Q: What does ML-r²SCAN+rVV10 give for Sr(001) on Ta2C(01−11) (anti-CdI2 structure) (remark: this method failed a lab check)?
A: The work of separation is 1.57 J m⁻².